Estimates, from a fitted model

# ML-estimated bulk modulus B [GPa]; ML-estimated thermal conductivity [W/(m K)]; ML-estimated Debye temperature θ_D [kelvin]
bismuth phosphide (BiP) is 44 7.7 184
lithium potassium oxide (LiK2O2) is 40 2.32 338
GaBiI6 is 12 0.426 111
CuHo2La8Rb2S17 is 59 0.83 268
scandium niobium telluride (Sc6NbTe2) is 72 3.42 294
Mg2AlAsN4 (I-42m, no. 121) is 160 14.4 722
hafnium cobalt carbide (Hf3Co4C6) is 240 13.1 478
Rb6Mn0.8Ni0.2O4 is 31 1.04 184
samarium hafnium oxide (Sm2Hf2O7) is 180 1.96 459
titanium tin telluride (Ti2.16Sn0.84Te4) (Immm, no. 71) is 46 1.36 204
Sm6TeO12 is 160 2.19 421
manganese niobium oxide (Mn2Nb2O7) (Fd-3m, no. 227) is 160 2.28 471
calcium vanadium molybdenum oxide (CaV2Mo3O15) is 53 1.87 372
Ca2VO4 is 140 3.07 574
BaPb2Bi2 intermetallic is 39 7.0 120
Cs0.8Rb0.2CSN is 13 0.98 135